Predictions of a model fitted to DFT for materials that may not exist (not first-principles results):

Nb4Co2PdS12 homobilayer
functional: ML-r2SCAN+rVV10
remark: this method failed a lab check
work of adhesion (Wad): 0.35 J m-2

Na2MgTe2O6(H2O)2 homobilayer
functional: ML-r2SCAN+rVV10
remark: this method failed a lab check
work of adhesion (Wad): 0.40 J m-2

MnSiU3 homobilayer
functional: ML-r2SCAN+rVV10
remark: this method failed a lab check
work of adhesion (Wad): 0.41 J m-2

TaTe4Cl homobilayer
functional: ML-r2SCAN+rVV10
remark: this method failed a lab check
work of adhesion (Wad): 0.31 J m-2

FeCoTe4 homobilayer
functional: ML-r2SCAN+rVV10
remark: this method failed a lab check
work of adhesion (Wad): 0.57 J m-2

bilayer black phosphorus
functional: ML-r2SCAN+rVV10
remark: this method failed a lab check
work of adhesion (Wad): 0.37 J m-2

AsI3 homobilayer
functional: ML-r2SCAN+rVV10
remark: this method failed a lab check
work of adhesion (Wad): 0.21 J m-2

NbOsTe4 homobilayer
functional: ML-r2SCAN+rVV10
remark: this method failed a lab check
work of adhesion (Wad): 0.37 J m-2